* Ta₂Mn₃Ru [P6₃/mmc, hexagonal], (0001)-oriented surface: an ML model of the study of adsorption in HSE06 (starting from r2SCAN's structures) ΔE_ads(OH) at the HSE06 level -1.65 eV
* Hf2Nb5C5 [P-1], (010) surface: ML-BEEF-vdW, on RPBE's structures adsorption energy ΔE_O calculated with the BEEF-vdW functional -2.67 eV
* Y₆PdAl₂ [P4₂/mnm, tetragonal], (210)-oriented surface: ML-r²SCAN DFT-r2SCAN H₂O adsorption energy -1.14 eV
* TaV3PbO11 [P21], (102) surface: ML-RPBE ΔE_ads(CO) at the RPBE level -0.19 eV
* YPt₃Ga₂ [P6₃/mmc, hexagonal], (101̄3)-oriented surface: ML-RPBE ΔE_H (RPBE) -0.33 eV
* RuNi [Cmcm, orthorhombic], (111)-oriented surface: ML-r²SCAN DFT-r2SCAN H₂O adsorption energy -0.57 eV
* SrRhAsF [P4/nmm, tetragonal], (101)-oriented surface: ML-RPBE ΔE_C (RPBE) 3.62 eV
* CuScHfSe4 [Imma], (011) surface: ML-r²SCAN Ead of O using r²SCAN 0.33 eV
* Ca₂In₃ [Cmcm, orthorhombic], (041)-oriented surface: ML-r²SCAN DFT-r2SCAN OH adsorption energy -1.90 eV
* Sr₂MnPd₇P₃ [I4̄m2, tetragonal], (114)-oriented surface: ML-r²SCAN Ead of H using r²SCAN -0.59 eV
* TlGaSe₂ [I4̄m2, tetragonal], (112)-oriented surface: ML-RPBE ΔE_C (RPBE) 4.78 eV
* NaIn₂O₄ [Pmmn, orthorhombic], (010)-oriented surface: ML-RPBE ΔE_N (RPBE) 2.20 eV